Surrogate-model predictions

formula	method	remark	work of separation W$_{sep}$ [J/m^2]
orthorhombic disilicon dinitride oxide (010)/trigonal zirconium diselenide (0001) stack	ML-r2SCAN+rVV10	-	0.33
hexagonal zinc sulfide (10$\bar{1}$0) [4H polytype]/β-Zr$_2$N$_2$S(0001) stack	ML-r2SCAN+rVV10	-	1.16
hexagonal molybdenum monocarbide (11$\bar{2}$0)/cubic rhodium silicide (111) stack	ML-r2SCAN+rVV10	-	4.16
tantalum nitride (11$\bar{2}$0) (P$\bar{6}$m2)/tetragonal platinum(II) sulfide (110) stack	ML-r2SCAN+rVV10	this method failed a lab check: work of separation	2.73
cubic ruthenium aluminide (111)/rhombohedral alumina(0001) stack	ML-r2SCAN+rVV10	this method failed a lab check: work of separation	1.7
Pm-3m ZrRh3(100) on P63/mmc RhTe(10-11)	ML-r2SCAN+rVV10	-	3.08
Chevrel-phase Mo$_3$Te$_4$(10$\bar{1}$1)/cubic hafnium oxide (110) stack	ML-r2SCAN+rVV10	this method failed a lab check: work of separation	0.67
orthorhombic perovskite-type lanthanum scandate (100)/iridium(001) interface	ML-r2SCAN+rVV10	this method failed a lab check: a work of adhesion's change between two substrates	2.09
hexagonal SrAg$_5$(0001)/face-centered cubic aluminum(110) stack	ML-r2SCAN+rVV10	-	1.89
rock salt-type potassium bromide (001)/titanium nitride (001) interface	ML-r2SCAN+rVV10	this method failed a lab check: a work of adhesion's change between two substrates	0.34
tetragonal iron palladium (101)/monoclinic Ga$_4$GeO$_8$(20$\bar{1}$) stack	ML-r2SCAN+rVV10	this method failed a lab check: work of separation	0.77
orthorhombic nickel germanide (001)/tetragonal dimolybdenum nitride (001) stack	ML-r2SCAN+rVV10	-	2.91
orthorhombic ruthenium diboride (100)/hexagonal YGa$_2$(11$\bar{2}$0) stack	ML-r2SCAN+rVV10	-	2.72
tetragonal tungsten disilicide (110)/cubic cadmium telluride (111)A stack	ML-r2SCAN+rVV10	this method failed a lab check: work of separation	1.27
trigonal tantalum hemicarbide (0001)/hexagonal titanium(0001) stack	ML-r2SCAN+rVV10	-	5.09
cubic rubidium auride (110)/cubic gallium nitride (110) stack	ML-r2SCAN+rVV10	-	0.8